Estimated by a model fitted to DFT

Calculations on a trigonal zirconium ditelluride (0001)/cubic SrTl(100) junction with ML-estimated r2SCAN+rVV10 yield an interfacial work of separation of 1.43 J m-2.
With ML-estimated r2SCAN+rVV10, we obtain for a NaCl-type neodymium monosulfide (100)/cubic zinc sulfide (100) junction (remark: this method failed a lab check: work of separation) an interfacial work of separation of 0.99 J m-2.
With ML-estimated r2SCAN+rVV10, we obtain for an orthorhombic nickel monosilicide (001)/monoclinic bismuth vanadate (010) junction (remark: this method failed a lab check: work of separation) an interfacial work of separation of 1.47 J m-2.
Calculations on a trigonal BaMg2P2(0001)/rhombohedral gallium oxide (0001) junction with ML-estimated r2SCAN+rVV10 yield an interfacial work of separation of 1.88 J m-2.
With ML-estimated r2SCAN+rVV10, we obtain for a tetragonal Ba2Nb5O9(001)/413 MAX phase AlTi4N3(0001) junction an interfacial work of separation of 2.52 J m-2.
Calculations on an α-Ta(110)/cubic iron rhodium (100) junction with ML-estimated r2SCAN+rVV10 yield an interfacial work of separation of 4.41 J m-2.
With ML-estimated r2SCAN+rVV10, we obtain for a tetragonal MnPd(101)/cubic LaNi2(100) junction an interfacial work of separation of 2.98 J m-2.
With ML-estimated r2SCAN+rVV10, we obtain for a monoclinic Ir4Si5(001)/tetragonal barium titanate (100) junction (remark: this method failed a lab check: work of separation) an interfacial work of separation of 2.09 J m-2.
Calculations on Pmmn TaNi3(010) on P-3m1 PtTe2(0001) with ML-estimated r2SCAN+rVV10 yield an interfacial work of separation of 2.34 J m-2.
With ML-estimated r2SCAN+rVV10, we obtain for a cubic TiRu(110)/titanium disilicide (010) (Fddd) junction an interfacial work of separation of 3.62 J m-2.
Calculations on the dinickel silicide (100) (Co2Si structure)–platinum(001) interface with ML-estimated r2SCAN+rVV10 (remark: this method has passed no lab check, and failed one on pairs that react) yield an interfacial work of separation of 4.13 J m-2.
Calculations on a full-Heusler Co2MnAl(100)/hexagonal Al5C3N(0001) junction with ML-estimated r2SCAN+rVV10 (remark: this method failed a lab check: work of separation) yield an interfacial work of separation of 2.37 J m-2.
With ML-estimated r2SCAN+rVV10, we obtain for a hexagonal YCu5(10-10)/tetragonal Ca3BN3(110) junction (remark: this method failed a lab check: work of separation) an interfacial work of separation of 1.79 J m-2.
With ML-estimated r2SCAN+rVV10, we obtain for a NaCl-type PaAs(100)/orthorhombic copper germanium telluride (010) junction an interfacial work of separation of 0.9 J m-2.
With ML-estimated r2SCAN+rVV10, we obtain for Pm-3m VTc(110) on Fd-3m ZnGa2O4(110) (remark: this method failed a lab check: work of separation) an interfacial work of separation of 2.15 J m-2.
With ML-estimated r2SCAN+rVV10, we obtain for a cubic Laves phase MgCu2(100)/rhombohedral gallium oxide (10-11) junction (remark: this method failed a lab check: work of separation) an interfacial work of separation of 2.67 J m-2.